RbBaCl3 [R3c] by ML-r2SCAN+rVV10 -> effective mass of holes 9 m_0